Formula  Symmetry  System  Method  Remark  Result
triclinic TiN₂O₆  P1̄  (111) facet  ML-r²SCAN  -  ionization potential 7.78 eV
hexagonal BaEu₃Ge₇O₁₃  P6₃/m  neutral vacancy on the O sublattice, under oxygen-rich conditions  ML-r²SCAN  -  defect formation energy 3.90 eV
ZrSe₃(001) covered by Rb₃AuO(110)  -  -  ML-r2SCAN+rVV10  this method failed a lab check  work of separation 0.55 J/m²
tetragonal LaAlBr₆  P4₁22  (110) facet, from the bulk band edges  ML-HSE06  -  ionization potential 8.16 eV
54Al₂O₃-46Ta₂O₅ glass (mol%)  -  -  ML-r²SCAN  a learned potential made the glass  static dielectric constant 12.2
LaLuO₃(100) covered by CaF₂(111), coincidence cell 2  -  -  ML-r2SCAN+rVV10  this method failed a lab check  work of separation 1.25 J/m²
orthorhombic Ca₅Zn₇NiPt  Imm2  (112) facet  ML-r²SCAN  -  work function 3.08 eV
22.7Y₂O₃-35.6SrO-34.4SiO₂-7.4TiO₂ glass (mol%)  -  -  ML-HSE06  a learned potential made the glass  estimated gap with tail states 4.92 eV
VBTe4  I-4  -  ML-r2SCAN+U  -  bulk modulus 19.9 GPa
tetragonal stannic oxide  P4₂/mnm  In atom occupying a Sn lattice site  ML-HSE06  further charges may be stable  transition level above valence band (0/-1) 0.51 eV
Tl4TiO4  P21/m  -  ML-r²SCAN  -  mean electron mass 0.56 electron masses
largely disordered BeAl on ZrO₂  -  -  ML-r²SCAN  a learned potential made the glass; this method failed a lab check  effective work function 3.65 eV
tetragonal Zr₁₀Ta₅Te₁₂  I4/m  -  ML-r²SCAN  -  estimated band gap 0.00 eV
LaBeB3O7  Pc  temperature: 300  ML-r²SCAN  -  mean lattice thermal conductivity with one isotope of each element at 300 K by the Boltzmann equation in r2SCAN 10.8 W/(m K)
In0.6875Al0.3125As0.875Sb0.125/Al0.8125Ga0.1875Sb on GaSb(001)  -  -  ML-HSE06 with spin–orbit coupling  this method failed a lab check  electron barrier from the first layer into the second 1.03 eV
Zr₉Si₄S₆₀Te₂₇ glass  -  -  ML-r2SCAN+rVV10  a learned potential made the glass  formation energy -0.25 eV/atom